Machine-learning estimates, not calculations

A defect pair of a sulfur atom occupying a carbon lattice site and a magnesium atom occupying a silicon lattice site in 4H-SiC was studied in surrogate HSE, where its complex binding energy for neutral defects (isolated defects minus complex) equals 6.18 eV.
Within ML-HSE, a defect pair of a niobium atom occupying a gallium lattice site and a hafnium atom occupying an indium lattice site in CuAu-I ordered InGaAs₂ (ordered alloy structure) is found to have a complex binding energy for neutral defects (isolated defects minus complex) of 0.11 eV.
Within estimated HSE, a defect pair of a lithium interstitial defect and a titanium atom occupying a zirconium lattice site in monoclinic ZrO₂ is found to have a complex binding energy for Fermi energy at the conduction band edge (isolated defects minus complex) of 0.61 eV.
Hf on Si's site next to Sr on Si's site in α-quartz SiO2 in P3221 was studied in ML-predicted HSE, where its complex binding energy for (Hf_Si-Sr_Si) (q = 0) formed from Hf_Si (q = 0) + Sr_Si (q = 0) (isolated defects minus complex) equals 1.16 eV.
A defect pair of a sodium interstitial defect and a gallium atom occupying a molybdenum lattice site in 2H-MoS₂ was studied in surrogate HSE, where its complex binding energy for Fermi energy at mid-gap (isolated defects minus complex) equals 0.99 eV.
Within ML-estimated HSE, a defect pair of a magnesium atom occupying a boron lattice site and a carbon atom occupying a boron lattice site in BN in F4̄3m, cubic is found to have a complex binding energy for (C_B-Mg_B) (q = 0) formed from C_B (q = +1) + Mg_B (q = -1) (isolated defects minus complex) of 1.15 eV.
Within ML-predicted HSE, Fe on Al's site next to Ti on Al's site in wurtzite AlN in P63mc is found to have a complex binding energy for Fermi energy at mid-gap (isolated defects minus complex) of 0.25 eV.
A defect pair of a chlorine atom occupying a nitrogen lattice site and a chlorine atom occupying a nitrogen lattice site in hexagonal GaN was studied in surrogate HSE, where its complex binding energy for (Cl_N-Cl_N) (q = +2) formed from Cl_N (q = 0) + Cl_N (q = +2) (isolated defects minus complex) equals 0.27 eV.
Within surrogate HSE, Li on Hf's site next to interstitial Cu in monoclinic HfO2 in P21/c is found to have a complex binding energy for (Li_Hf-Cuᵢ) (q = -2) formed from Li_Hf (q = -3) + Cuᵢ (q = +1) (isolated defects minus complex) of 1.91 eV.
A defect pair of a zirconium atom occupying a strontium lattice site and a tellurium atom occupying an oxygen lattice site in antiferrodistortive SrTiO₃ was studied in ML-predicted HSE, where its complex binding energy for (Te_O-Zr_Sr) (q = +8) formed from Te_O (q = +6) + Zr_Sr (q = +2) (isolated defects minus complex) equals 0.06 eV.
A defect pair of a nitrogen interstitial defect and a tungsten atom occupying an indium lattice site in InGaZnO₄ in P2/m, monoclinic (ordered alloy structure) was studied in surrogate HSE, where its complex binding energy for (W_In-Nᵢ) (q = +5) formed from W_In (q = +3) + Nᵢ (q = +2) (isolated defects minus complex) equals -1.63 eV.
Within estimated HSE, a defect pair of a fluorine interstitial defect and a lithium atom occupying an aluminum lattice site in α-Al₂O₃ in R3̄c, rhombohedral is found to have a complex binding energy for (Li_Al-Fᵢ) (q = +1) formed from Li_Al (q = +1) + Fᵢ (q = 0) (isolated defects minus complex) of 1.5 eV.
Within ML-estimated HSE, a defect pair of a nitrogen atom occupying an oxygen lattice site and a barium atom occupying a hafnium lattice site in HfZrO₄ in Pc, monoclinic (ordered alloy structure) is found to have a complex binding energy for (Ba_Hf-N_O) (q = +3) formed from Ba_Hf (q = 0) + N_O (q = +3) (isolated defects minus complex) of 2.48 eV.
Within ML-predicted HSE, a defect pair of a substitutional antimony impurity and a substitutional aluminum impurity in C in Fd3̄m, cubic is found to have a complex binding energy for neutral defects (isolated defects minus complex) of 4.08 eV.
Within surrogate HSE, a defect pair of a lithium interstitial defect and a fluorine interstitial defect in cubic Sc₂O₃ is found to have a complex binding energy for neutral defects (isolated defects minus complex) of 4.87 eV.
Within estimated HSE, a defect pair of an iron interstitial defect and a substitutional platinum impurity in diamond cubic Si in Fd3̄m, cubic is found to have a complex binding energy for Fermi energy at the valence band edge (isolated defects minus complex) of 0.28 eV.
Within estimated HSE, a defect pair of a vacant phosphorus site and a magnesium atom occupying a gallium lattice site in zincblende GaP in F4̄3m, cubic is found to have a complex binding energy for Fermi energy at the conduction band edge (isolated defects minus complex) of -0.14 eV.
Within ML-estimated HSE, a defect pair of a carbon interstitial defect and a vacant oxygen site in beta-Ga₂O₃ is found to have a complex binding energy for (Va_O-Cᵢ) (q = +3) formed from Va_O (q = +2) + Cᵢ (q = +1) (isolated defects minus complex) of -0.2 eV.
A defect pair of a vacant arsenic site and an aluminum-on-arsenic antisite in zincblende AlAs in F4̄3m, cubic was studied in ML-HSE, where its complex binding energy for neutral defects (isolated defects minus complex) equals 1.28 eV.
A defect pair of a vacant indium site and a nitrogen atom occupying a phosphorus lattice site in zincblende InP was studied in surrogate HSE, where its complex binding energy for (N_P-Va_In) (q = -2) formed from N_P (q = 0) + Va_In (q = -2) (isolated defects minus complex) equals 0.39 eV.
A defect pair of a sodium interstitial defect and a hydrogen interstitial defect in α-Ge was studied in estimated HSE, where its complex binding energy for Fermi energy at the conduction band edge (isolated defects minus complex) equals 0.84 eV.
As on Al's site next to Sr on La's site in rhombohedral LaAlO3 in R-3c was studied in ML-estimated HSE, where its complex binding energy for Fermi energy at the valence band edge (isolated defects minus complex) equals 0.06 eV.
Within ML-HSE, a defect pair of an oxygen atom occupying an arsenic lattice site and a germanium atom occupying a gallium lattice site in zincblende GaAs is found to have a complex binding energy for Fermi energy at the valence band edge (isolated defects minus complex) of -0.28 eV.
A defect pair of a rhenium atom occupying a zinc lattice site and a beryllium atom occupying a zinc lattice site in wurtzite ZnO was studied in ML-HSE, where its complex binding energy for Fermi energy at mid-gap (isolated defects minus complex) equals 0.15 eV.
Within ML-predicted HSE, a defect pair of a potassium interstitial defect and a calcium atom occupying a beryllium lattice site in wurtzite BeO in P6₃mc, hexagonal is found to have a complex binding energy for (Ca_Be-Kᵢ) (q = +1) formed from Ca_Be (q = 0) + Kᵢ (q = +1) (isolated defects minus complex) of 0.22 eV.
Sn on Si's site next to interstitial H in β-Si3N4 in P63/m was studied in ML-predicted HSE, where its complex binding energy for Fermi energy at the conduction band edge (isolated defects minus complex) equals -0.71 eV.
A defect pair of an arsenic atom occupying an indium lattice site and an aluminum atom occupying an indium lattice site in bixbyite In₂O₃ was studied in surrogate HSE, where its complex binding energy for Fermi energy at mid-gap (isolated defects minus complex) equals 0.2 eV.
A defect pair of a hafnium atom occupying a tin lattice site and a carbon atom occupying a tin lattice site in tetragonal rutile SnO₂ was studied in surrogate HSE, where its complex binding energy for Fermi energy at the conduction band edge (isolated defects minus complex) equals 0.42 eV.
Bi on Ge's site next to interstitial Na in zinc-blende SiGe in F-43m (an ordered alloy) was studied in ML-HSE, where its complex binding energy for (Bi_Ge-Naᵢ) (q = +2) formed from Bi_Ge (q = +1) + Naᵢ (q = +1) (isolated defects minus complex) equals -0.26 eV.
Within ML-estimated HSE, a defect pair of interstitial silicon and a silver atom occupying a silicon lattice site in sinoite (Si₂N₂O) is found to have a complex binding energy for (Ag_Si-Siᵢ) (q = 0) formed from Ag_Si (q = -2) + Siᵢ (q = +2) (isolated defects minus complex) of 4.24 eV.
A defect pair of a titanium atom occupying a hafnium lattice site and a strontium atom occupying a silicon lattice site in zircon-type HfSiO₄ was studied in ML-predicted HSE, where its complex binding energy for (Sr_Si-Ti_Hf) (q = +1) formed from Sr_Si (q = +1) + Ti_Hf (q = 0) (isolated defects minus complex) equals 1.13 eV.
Ga on Zn's site next to interstitial Be in zinc-blende ZnS in F-43m was studied in ML-HSE, where its complex binding energy for Fermi energy at the conduction band edge (isolated defects minus complex) equals 0.14 eV.